Estimated by a model fitted to DFT

We ran ML-predicted HSE06 on the B_Si-Pd_C associate in 4H-SiC (space group P6₃mc, hexagonal) and found that its binding energy of the complex for EF at the CBM (positive = bound) is 0.26 eV.
We ran estimated HSE06 on the S_O-Y_Hf associate in ferroelectric orthorhombic HfO₂ and found that its binding energy of the complex for S_O⁰ + Y_Hf⁻ ⇌ (S_O–Y_Hf)⁻ (positive = bound) is 0.09 eV.
When a defect pair of a substitutional Bi impurity and the vanadium interstitial in diamond cubic Si is calculated with ML-predicted HSE06 (remark: shallow levels aren't counted), the charge-state transition level (2+/+) referenced to the VBM is 0.57 eV.
We ran ML-predicted HSE06 on the In_Al-S_O associate in theta-Al₂O₃ (space group C2/m, monoclinic) (remark: shallow levels aren't counted) and found that its charge-state transition level (2+/0) referenced to the VBM is 1.28 eV.